Machine-learning estimates for materials that may not exist:

With an ML model of the study of adsorption in HSE06+D4 (starting from r²SCAN's structures), we obtain for the (101) surface of HfNi2GeO6 [P-1] an adsorption energy of F by HSE06+D4 of 0.69 eV.
Calculations on the (0001) surface of Fe3Te2 [P63/mmc] with an ML model of the study of adsorption in HSE06+D4 (starting from r²SCAN's structures) yield an adsorption energy of CO by HSE06+D4 of -0.41 eV.
Calculations on the (11-22) surface of Hf5Ge3Zn [P63/mcm] with an ML model of the study of adsorption in HSE06 (starting from r²SCAN's structures) yield an adsorption energy of CO by HSE06 of -2.69 eV.
With ML-DFT (r2SCAN), we obtain for the Mg2O9Ti4 (11-22) surface [P-3c1] an adsorption energy of H by r2SCAN of -0.50 eV.